# Estimates from a network trained on simulations for known or invented materials (not calculations)

Ag3SbSe4 (space group I-42m), Ag migration by the vacancy mechanism, charge: 1, path: the easiest | ML-r2SCAN on a learned potential's paths | migration barrier: 0.39 eV
Ba6RhGa2 (space group P-62m) | ML-r2SCAN | formation energy: -0.25 eV per atom
monoclinic MgMn₂V₂S₆ (space group P2₁/c) | ML-r2SCAN | mean electron effective mass: 4.2 electron masses
hexagonal Al (space group P6₃/mmc), dilute-limit Ca incorporation | ML-r2SCAN | heat of solution from its element: 0.15 eV
Ta3Be2Mg (space group P-3m1), (10-12) surface | ML-r2SCAN | surface energy: 2.08 J/m²
glassy (TiO₂)₀.₆₃(GeO₂)₀.₃₁(SnO₂)₀.₀₆ | ML-r2SCAN+rVV10 (remark: a learned potential made the glass) | Young's modulus: 95 GPa
orthorhombic Ba₂Mg₅Fe₃ (space group Cmc2₁) | ML-r2SCAN | formation energy: 0.20 eV per atom
osmium dioxide contact on InGaP₂(001) | ML-r2SCAN | interface energy: -1.59 J/m²
stack with a mixed oxide of niobium (75%) and lutetium (25%) between amorphous SiO₂ and amorphous HfO₂ | ML-r2SCAN (remark: a learned potential made the glass; this method failed a lab check; the HfO2 is largely crystalline) | threshold shift: -0.095 V
cubic Be₄B₆O₁₃ (space group I4̄3m) | ML-r2SCAN (remark: without LO-TO splitting) | highest zone-center phonon frequency: 1171 cm⁻¹
hexagonal Pb₂PoTe (space group P6₃/mcm) | ML-r2SCAN+rVV10 | hole mass: 0.162 m_e
monoclinic LiTaO₃ (space group P2₁/c), Ta antisite on the Li site | ML-HSE06 (remark: further charges may be stable) | transition level above valence band (0/-1): 4.92 eV